Predictions of a model fitted to DFT (not first-principles results)

Fm-3m Au(111) on Pbam Pb3O4(100) by ML-r2SCAN+rVV10 with HSE06 band edges (remark: this method failed a lab check) → electron Schottky barrier 0.15 eV